Estimates from a network trained on simulations for materials that may not exist (not simulated directly)

monoclinic CsNbO3 (space group C2/m, no. 12) | ML-PBE0 | static relative permittivity: 16.7
C22H18N2O4 (space group P-1) | ML-r²SCAN | static relative permittivity: 4.18